Approximate values from a learned model for possibly hypothetical materials (not simulated directly)

When amorphous Se50In13Te37 is calculated with ML-r2SCAN with HSE06's shift (remark: a learned potential made the glass; this method failed a lab check), the predicted Tauc gap is 0.8 eV.